interface between a-Ge0.9Si0.1O2 and MoS2 monolayer
functional: ML-r2SCAN with hybrid band edges
remark: a learned potential made the glass; this method failed a lab check
ΔEc (Ge0.9Si0.1O2 minus MoS2): 0.99 eV

lithium rubidium uranium oxide LiRbUO6 (Imma)
functional: ML-r2SCAN meta-GGA
hole effective mass: 7.0 m_e

Ru3Hf deposited on a-SiO2
functional: ML-r2SCAN meta-GGA
remark: a learned potential made the glass; this method failed a lab check
effective metal work function: 4.17 eV

Cs3Sb2I6Cl3 (P-3m1)
functional: ML-r2SCAN+rVV10
hole effective mass: 0.76 m_e

Hg dissolved in Co at 750 K
functional: ML-r2SCAN meta-GGA
free energy of grain boundary segregation: -0.70 eV

Ag2GaBS4 (I-4)
functional: ML-optB86b-vdW
ΔHf: -0.41 eV/atom

potassium thallium indium oxide K3Tl2InO6 (C2/m)
functional: ML-r2SCAN meta-GGA
ΔHf: -1.40 eV/atom

gadolinium nickel antimonide Gd6NiSb2 (P-62m)
functional: ML-r2SCAN meta-GGA
predicted band gap: 0.00 eV